Predictions of a model fitted to DFT for real and hypothetical materials.

ML-r2SCAN+rVV10 with HSE06 band edges run on AlInP₂(100) [zincblende (110)] on Ag₂SiS₃(101̄) finished: valence-band offset (AlInP₂ minus Ag₂SiS₃) = 0.5 eV
ML-r2SCAN+rVV10 with HSE06 band edges run on I4/mmm XeF2(101) on Pnma MgB4(100) finished: valence-band offset (XeF₂ minus MgB₄) = -3.1 eV
ML-r2SCAN+rVV10 with HSE06 band edges run on BaO(100) on La₂Zr₂O₇(110) finished: valence-band offset (BaO minus La₂Zr₂O₇) = 1.4 eV
ML-r2SCAN+rVV10 with HSE06 band edges run on ZnO(0001)B on BaSnO₃(100) finished: valence-band offset (ZnO minus BaSnO₃) = 0.1 eV
ML-r2SCAN+rVV10 with HSE06 band edges run on Lu₂WO₆(100) on Sr₂TiO₄(001) finished: valence-band offset (Lu₂WO₆ minus Sr₂TiO₄) = -1.3 eV
ML-r2SCAN+rVV10 with HSE06 band edges run on WS₂(0001) on GaS(0001) finished: valence-band offset (WS₂ minus GaS) = 0.7 eV
ML-r2SCAN+rVV10 with HSE06 band edges run on YOF(011̄2) on Gd₃BiO₃(001) (remark: 4f levels left out) finished: valence-band offset (YOF minus Gd₃BiO₃) = -5.7 eV
ML-r2SCAN+rVV10 with HSE06 band edges run on Na₂PtO₂(011) on orthorhombic CaSnO₃(100), coincidence cell 2 finished: valence-band offset (Na₂PtO₂ minus CaSnO₃) = 2.4 eV
ML-r2SCAN+rVV10 with HSE06 band edges run on t-ZrO₂(101) on cubic ZrO₂(111), coincidence cell 2 finished: valence-band offset (film minus the substrate) = -0.3 eV
ML-r2SCAN+rVV10 with HSE06 band edges run on cubic GeTe(100) on hexagonal ZnTe(0001)A finished: valence-band offset (GeTe minus ZnTe) = 0.7 eV
ML-r2SCAN+rVV10 with HSE06 band edges run on HgCdTe₂(100) [zincblende (110)] on Ho₂O₂Se(011̄1) (remark: 4f levels left out) finished: valence-band offset (HgCdTe₂ minus Ho₂O₂Se) = 0.6 eV
ML-r2SCAN+rVV10 with HSE06 band edges run on rhombohedral CuAlO₂(011̄2) on Bi₂O₂Se(103), coincidence cell 2 finished: valence-band offset (CuAlO₂ minus Bi₂O₂Se) = -0.1 eV